Machine-learning estimates, not calculations

According to ML-estimated HSE06, the Sn-on-Al substitution immediately neighbouring Sn at a site normally held by Al in θ-Al2O3 (remark: shallow levels aren't counted) has a ε(0/-2) − E_V of 5.54 eV.
At the surrogate r2SCAN level, Cd_Zr with a neighbouring V_Zr in rock-salt ZrN shows a diffusion barrier of 3.34 eV.
At the ML-estimated HSE06 level, the nearest-neighbour configuration of the Cl-on-S substitution and Si on the Mo sublattice in bulk 2H-MoS2 shows a charge-neutral pair binding energy of 1.45 eV.
According to ML-estimated HSE06, a complex of F at a site normally held by O and a single B atom replacing Hf at nearest-neighbour separation in monoclinic HfO2 has a defect-pair binding energy for B_Hf(0) + F_O(+1) → B_Hf–F_O(+1) of 0.58 eV.